Estimated by a model fitted to DFT

F-43m YNiBi(110) on Fm-3m Na2O(110) / estimated r2SCAN+rVV10 / ideal work of separation (W_sep) 1.06 J m-2
NiAl(111)/Nd₂O₃(0001) interface / estimated r2SCAN+rVV10 (remark: this method failed a lab check: work of separation) / ideal work of separation (W_sep) 2.27 J m-2
Sb(0001)/NbC(100) interface / estimated r2SCAN+rVV10 / ideal work of separation (W_sep) 0.69 J m-2
Im-3m Li(110) on Fm-3m Ir(111) / estimated r2SCAN+rVV10 / ideal work of separation (W_sep) 3.3 J m-2
α-MoB-structured MoB(110)/K(110) interface / estimated r2SCAN+rVV10 (remark: this method has passed no lab check, and failed one on pairs that react) / separation work 1.24 J m-2
Fm-3m TiN(100) on Pnma Ca2Si(100) / estimated r2SCAN+rVV10 (remark: this method failed a lab check: work of separation) / ideal work of separation (W_sep) 0.73 J m-2
DyH₂(110)/Sc₂S₃(001) interface / estimated r2SCAN+rVV10 (remark: this method failed a lab check: work of separation) / ideal work of separation (W_sep) 1.39 J m-2
TaB₂(101̄1)/TiRu(111) interface / estimated r2SCAN+rVV10 / ideal work of separation (W_sep) 3.92 J m-2
MnP-structured PtSi(111)/Pd(001) interface / estimated r2SCAN+rVV10 (remark: this method has passed no lab check, and failed one on pairs that react) / separation work 3.68 J m-2
Co₂Si(101)/LaCu₂(101̄1) interface / estimated r2SCAN+rVV10 / ideal work of separation (W_sep) 3.33 J m-2
body-centered cubic W(110)/TiB₂(0001) interface / estimated r2SCAN+rVV10 / ideal work of separation (W_sep) 6.48 J m-2
HfSe₃(101)/Ge(100) interface / estimated r2SCAN+rVV10 / ideal work of separation (W_sep) 0.81 J m-2
Cr₃Si(111)/NaF(100) interface / estimated r2SCAN+rVV10 (remark: this method failed a lab check: work of separation) / ideal work of separation (W_sep) 0.93 J m-2
GaSb(100)/Ca₄As₂O(001) interface / estimated r2SCAN+rVV10 / ideal work of separation (W_sep) 0.85 J m-2
VTc(100)/TiGe₂(111) interface / estimated r2SCAN+rVV10 / ideal work of separation (W_sep) 4.39 J m-2
YGe₃(001)/PdHg(101) interface / estimated r2SCAN+rVV10 / ideal work of separation (W_sep) 1.9 J m-2
Co₂B(110)/SiO₂(001) [I4̄2d] interface / estimated r2SCAN+rVV10 (remark: this method failed a lab check: work of separation) / ideal work of separation (W_sep) 2.05 J m-2
LaRh₂(111)/InPS₄(100) interface / estimated r2SCAN+rVV10 (remark: this method failed a lab check: work of separation) / ideal work of separation (W_sep) 3.07 J m-2
P-3m1 Ba5Nb4O15(0001) on P4/nmm LaOBr(001) / estimated r2SCAN+rVV10 / ideal work of separation (W_sep) 0.29 J m-2
P-421c Pd4S(100) on Cmce BaSiN2(010) / estimated r2SCAN+rVV10 (remark: this method failed a lab check: work of separation) / ideal work of separation (W_sep) 0.88 J m-2
LaH₂(110)/BaTi₂O₅(101̄) interface / estimated r2SCAN+rVV10 (remark: this method failed a lab check: work of separation) / ideal work of separation (W_sep) 1.91 J m-2
MoN(101̄0)/Sr₃Ti₂O₇(001) interface / estimated r2SCAN+rVV10 (remark: this method failed a lab check: work of separation) / ideal work of separation (W_sep) 1.61 J m-2
PtIn₂(111)/Pt(111) interface / estimated r2SCAN+rVV10 / ideal work of separation (W_sep) 2.76 J m-2
Co₂B(110)/TaN(101̄0) [P6̄m2] interface / estimated r2SCAN+rVV10 / ideal work of separation (W_sep) 3.07 J m-2